A fitted model's guesses for real and hypothetical materials:

[ML-r2SCAN with HSE06's shift] amorphous B59Ba41 oxide (remark: a learned potential made the glass; this method failed a lab check): predicted Tauc gap = 5.93 eV
[ML-r2SCAN with HSE06's shift] amorphous S47B28Ca18La7 oxide (remark: a learned potential made the glass; this method failed a lab check): predicted Tauc gap = 6.77 eV
[ML-r2SCAN with HSE06's shift] non-crystalline tantalum-tellurium-selenium-sulfur (14 at.% Ta, 25 at.% Te, 34 at.% Se and 27 at.% S) (remark: a learned potential made the glass; this method failed a lab check): predicted Tauc gap = 1.06 eV
[ML-r2SCAN with HSE06's shift] non-crystalline Ga-doped P₂O₅ (21 cation % Ga) (remark: a learned potential made the glass; this method failed a lab check): predicted Tauc gap = 6.56 eV
[ML-r2SCAN with HSE06's shift] amorphous Al37B34Ge29 oxide (remark: a learned potential made the glass; this method failed a lab check): predicted Tauc gap = 5.20 eV
[ML-r2SCAN with HSE06's shift] non-crystalline La-Sr-Zr-Al-O (cation ratio La:Sr:Zr:Al = 55:27:12:6) (remark: a learned potential made the glass; this method failed a lab check): predicted Tauc gap = 4.89 eV
[ML-r2SCAN with HSE06's shift] non-crystalline lead-selenium-sulfur (11 at.% Pb, 45 at.% Se and 44 at.% S) (remark: a learned potential made the glass; this method failed a lab check): predicted Tauc gap = 1.38 eV
[ML-r2SCAN with HSE06's shift] non-crystalline gallium-germanium-tellurium-selenium (11 at.% Ga, 55 at.% Ge, 23 at.% Te and 11 at.% Se) (remark: a learned potential made the glass; this method failed a lab check): predicted Tauc gap = 0.52 eV
[ML-r2SCAN with HSE06's shift] non-crystalline indium-arsenic-tellurium-selenium (26 at.% In, 19 at.% As, 29 at.% Te and 26 at.% Se) (remark: a learned potential made the glass; this method failed a lab check): predicted Tauc gap = 0.97 eV
[ML-r2SCAN with HSE06's shift] non-crystalline Si-B-Zn-O (cation ratio Si:B:Zn = 51:30:19) (remark: a learned potential made the glass; this method failed a lab check): predicted Tauc gap = 5.47 eV
[ML-r2SCAN with HSE06's shift] non-crystalline Si-Hf-Al-O (cation ratio Si:Hf:Al = 38:32:30) (remark: a learned potential made the glass; this method failed a lab check): predicted Tauc gap = 6.04 eV
[ML-r2SCAN with HSE06's shift] amorphous Si36Zr19Se45 (remark: a learned potential made the glass; this method failed a lab check): predicted Tauc gap = 1.74 eV
[ML-r2SCAN with HSE06's shift] amorphous Mo63Zr26Al6Ti5 oxide (remark: a learned potential made the glass; this method failed a lab check): predicted Tauc gap = 4.05 eV
[ML-r2SCAN with HSE06's shift] non-crystalline Al₂₉.₃B₁₄.₄O₃₇.₇N₁₈.₆ (remark: a learned potential made the glass; this method failed a lab check): predicted Tauc gap = 5.14 eV
[ML-r2SCAN with HSE06's shift] amorphous In61Sn28Zr11 oxide (remark: a learned potential made the glass; this method failed a lab check): predicted Tauc gap = 2.50 eV
[ML-r2SCAN with HSE06's shift] amorphous Sn38In34Fe28 oxide (remark: a learned potential made the glass; this method failed a lab check): predicted Tauc gap = 2.58 eV
[ML-r2SCAN with HSE06's shift] amorphous Hf55Bi45 oxynitride with 46% N (remark: a learned potential made the glass; this method failed a lab check): predicted Tauc gap = 2.65 eV
[ML-r2SCAN with HSE06's shift] non-crystalline P₂₆.₂Y₄.₂W₁.₉O₄₈.₁N₁₉.₆ (remark: a learned potential made the glass; this method failed a lab check): predicted Tauc gap = 4.74 eV
[ML-r2SCAN with HSE06's shift] amorphous Si87B7Al6 oxynitride with 44% N (remark: a learned potential made the glass; this method failed a lab check): predicted Tauc gap = 5.23 eV
[ML-r2SCAN with HSE06's shift] non-crystalline germanium-arsenic-selenium (24 at.% Ge, 30 at.% As and 46 at.% Se) (remark: a learned potential made the glass; this method failed a lab check): predicted Tauc gap = 1.26 eV
[ML-r2SCAN with HSE06's shift] non-crystalline Ta-Bi-O (cation ratio Ta:Bi = 64:36) (remark: a learned potential made the glass; this method failed a lab check): predicted Tauc gap = 4.17 eV
[ML-r2SCAN with HSE06's shift] non-crystalline Al-Hf-Ti-O (cation ratio Al:Hf:Ti = 54:24:22) (remark: a learned potential made the glass; this method failed a lab check): predicted Tauc gap = 4.36 eV
[ML-r2SCAN with HSE06's shift] non-crystalline In-Ga-Mg-O (cation ratio In:Ga:Mg = 72:15:13) (remark: a learned potential made the glass; this method failed a lab check): predicted Tauc gap = 2.25 eV
[ML-r2SCAN with HSE06's shift] non-crystalline Al₂₃.₃Si₁₀.₅B₅.₁O₅₆.₂N₄.₉ (remark: a learned potential made the glass; this method failed a lab check): predicted Tauc gap = 5.92 eV